{"formula": "La0.5Y0.5ScO3/KTaO3 on BaTiO3(001)", "xc": "an ML model of a dielectric-dependent hybrid+SOC", "remark": "this method failed a lab check", "valence band lineup (La₀.₅Y₀.₅ScO₃ measured from KTaO₃) [eV]": 0.1}